Rough figures, taken from calculations and perturbed at random.

[approximate r²SCAN+rVV10 with HSE06 band edges] The valence band offset ΔE$_v$ (positive if lower in the substrate) for Cmcm Al2TiO5(010) on Pca21 HfO2(110) is -0.3 eV.
For the AlSb(110) (F-43m)/Ba$_2$CaWO$_6$(112) (I4/m) interface, the valence band offset ΔE$_v$ (positive if lower in the substrate) at the approximate r²SCAN+rVV10 with HSE06 band edges level of theory is about 3.22 eV.
Density functional theory with approximate r²SCAN+rVV10 with HSE06 band edges puts the valence band offset ΔE$_v$ (positive if lower in the substrate) for Pnma SrHfO3(001) on P31c Si3N4(10-10) at about -2.40 eV.
For C2/c LaNbO4(110) on Pnnm RuSb2(010), the valence band offset ΔE$_v$ (positive if lower in the substrate) expected from approximate r²SCAN+rVV10 with HSE06 band edges is -1.55 eV.
At the approximate r²SCAN+rVV10 with HSE06 band edges level, the valence band offset ΔE$_v$ (positive if lower in the substrate) for the Rb$_2$Se$_3$(110) (Cmc2$_1$)/SnSe(100) (Pnma) interface is -0.47 eV.
Our approximate r²SCAN+rVV10 with HSE06 band edges estimate of the valence band offset ΔE$_v$ (positive if lower in the substrate) for Pnnm PtO2(010) on F-43m GaP(110) is about -0.26 eV.
The approximate r²SCAN+rVV10 with HSE06 band edges functional places the valence band offset ΔE$_v$ (positive if lower in the substrate) for Pnma Bi2S3(100) on P4/nmm LaOF(100) at about 0.99 eV.
Applied to P-4m2 AlGaAs2(100) [zincblende (110)] on Fm-3m MgO(100), approximate r²SCAN+rVV10 with HSE06 band edges gives the valence band offset ΔE$_v$ (positive if lower in the substrate) as 2.94 eV.
Property: valence band offset ΔE$_v$ (positive if lower in the substrate); system: F-43m TbNiSb(110) on Pnma YF3(010) (remark: 4f levels left out); approximate r²SCAN+rVV10 with HSE06 band edges value: about 7.59 eV.
